Surrogate-model predictions for possibly hypothetical materials

Task: estimate the ML-r2SCAN with hybrid band edges result for the GaN–amorphous Hf0.6As0.4O2.2 interface (remark: a learned potential made the glass; this method failed a lab check).
Answer: conduction band offset (Hf0.6As0.4O2.2 minus GaN) 1.93 eV

Task: estimate the ML-r2SCAN+rVV10 result for the ScAl3(100)/Ca2Si(100) interface (remark: this method failed a lab check).
Answer: work of interfacial separation 1.28 J/m^2

Task: estimate the ML-r2SCAN result for AlSb3O9 [P21/m, #11] (remark: without LO-TO splitting).
Answer: highest optical phonon frequency at Γ 868 cm^-1

Q: What does ML-r2SCAN give for NaBiSeO [I4122] (remark: without LO-TO splitting)?
A: The highest optical phonon frequency at Γ is 454 cm^-1.

Q: What does an ML model of a learned potential give for La0.4Si0.35Al0.25O1.68 glass?
A: The mass per unit volume is 4.27 g cm⁻³.

Task: estimate the ML-r2SCAN result for a dilute Bi dopant in Ir (iridium) [Fm-3m, #225].
Answer: heat of solution with respect to the pure elemental solute 2.98 eV

Task: estimate the ML-HSE06 result for sulfur on the barium site (SBa) in ordered BaSe0.5S0.5 [P-4m2, #115] (remark: further charges may be stable).
Answer: ε(+1/0) − Ev 0.63 eV

Q: What does ML-r2SCAN+rVV10 with HSE06 band edges give for fluorine at an interstitial site (F(i)) in CrLa6Ge2S14 [P1, #1] (in the growth that favours it most) (remark: further charges may be stable)?
A: The formation energy for EF in the middle of the band gap is 0.83 eV.

Q: What does an ML model of the study of adsorption in HSE06+D4 (starting from r2SCAN's structures) give for the (100) surface plane of palladium aluminum antimonide Pd4AlSb [Pnma, #62]?
A: The E_ads(H) from HSE06+D4 is -0.32 eV.

Task: estimate the ML model of a learned potential result for amorphous Sb63Se37.
Answer: mass per unit volume 5.73 g cm⁻³

Q: What does ML-r2SCAN give for the potassium neodymium copper sulfide KNd2CuS4 [Cmcm, #63]?
A: The static dielectric constant κ is 14.8.

Q: What does ML-r2SCAN+rVV10 give for the PdCoO2(01-12)/SiO2(101) (I-42d) interface (remark: this method failed a lab check)?
A: The work of interfacial separation is 1.92 J/m^2.